Estimated by a model fitted to DFT

surrogate HSE06 gives the (B_Hf + Mo_Hf) complex in o-HfO2 in #29 a binding energy E_b ((B_Hf-Mo_Hf)⁺² formed from B_Hf⁰ + Mo_Hf⁺², positive = bound) of 0.65 eV.